ML-r2SCAN predicts that cubic Co₃RhC (space group Pm3̄m) has a net magnetic moment μ of 1.128 μB/atom.
ML-r2SCAN gives orthorhombic CuGe₂Sb₂ (space group Cmmm) an interband contribution to ε2 at 1.5 eV of 32.9.